compound; symmetry; system; functional; remark; result
monoclinic B2SO8; P2_1/c, no. 14; -; ML-HSE06; -; predicted smallest direct gap 8.0 eV
monoclinic strontium scandium rhodium sulfide (SrScRhS4); P2_1/c, no. 14; Mn_Rh center, growth conditions giving the lowest defect formation energy; ML-r2SCAN with HSE06 band edges; further charges may be stable; charge-state +1 formation energy (E_F at the VB maximum) -0.1 eV
rhombohedral nickel selenide (Ni2Se3); R-3c, no. 167; -; ML-r2SCAN; -; crystal binding energy relative to isolated atoms 3.6 eV atom⁻¹
tetragonal K3Bi(O2)4; I-42m, no. 121; -; ML-r2SCAN; -; average longitudinal optical (LO) phonon energy 27 meV
rhombohedral CsRu(NH3)6(ClO4)2Cl2; R-3, no. 148; -; ML-r2SCAN+rVV10; -; separation of the two highest valence bands in the VBM spin channel 0.02 eV
tetragonal Hf-In compound Hf2In; I4/mcm, no. 140; -; ML-r2SCAN; -; elastic tensor component C12 80 GPa
orthorhombic Rb2La3Cr5Te5O30; Pnma, no. 62; -; ML-r2SCAN; -; electron m* (∥ c) 4 m₀
trigonal platinum nickel aluminum silicide (Pt2Ni4AlSi); P-3m1, no. 164; -; ML-r2SCAN; -; imaginary part of the dielectric function at 633 nm 20
tetragonal Sc-Nb-Sn compound Sc2NbSn; P4/mmm, no. 123; -; ML-r2SCAN; -; elastic tensor component C11 144 GPa
hexagonal Nb6In12CoCu3Si4; P-62m, no. 189; -; ML-r2SCAN; -; interband part of Im ε(ω) at a photon energy of 1.25 eV 31
SrLaGaS4; Pnma; -; ML-r2SCAN; -; total IR intensity 2652 km/mol
hexagonal V-Mo-Cr compound V5Mo5Cr2; P6_322, no. 182; -; ML-r2SCAN; -; elastic tensor component C13 131 GPa